# Output of a DFT surrogate for known or invented materials (not first-principles results)

Within ML-r2SCAN, Gd₁₀Sn₃Ge₂O₅ in P2/m is found to have a shear modulus of 46 GPa.